Values estimated by a neural network for known or invented materials

With ML-DFT-r2SCAN, we obtain for BPdRh in No. 43 a G of 64 GPa.
Calculations on Hf2Ga3 on 4H-SiC(000-1) with ML-DFT-r2SCAN yield an interfacial energy of 1.72 J m⁻².
With ML-DFT-r2SCAN, we obtain for Na in contact with GaAs (100) an interfacial energy of -0.61 J m⁻².
With ML-DFT-r2SCAN, we obtain for amorphous ZrO2 with an OsZr overlayer, with 4.5 O/nm² at the interface (remark: a learned potential made the glass) a W_sep (unrelaxed) of 4.04 J m⁻².
Calculations on Sc(0001) on BN(0001) (layered boron nitride structure) with ML-r²SCAN+rVV10 with HSE06 band edges yield a Schottky barrier to the conduction band of 2.07 eV.
With ML-DFT-r2SCAN, we obtain for As2BNb2Si(001) surface in No. 115 an electron work function of 5.29 eV.
With ML-DFT-r2SCAN, we obtain for a neutral oxygen vacancy (V_O) in güggenite (Cu2MgO3) (O-rich conditions) a defect formation enthalpy ΔH_f of 3.04 eV.
Calculations on HgMg2Se3 in No. 193 (absolute temperature 300 K) with ML-DFT-r2SCAN yield a lattice thermal conductivity without isotope scattering of 1.41 W m-1 K-1.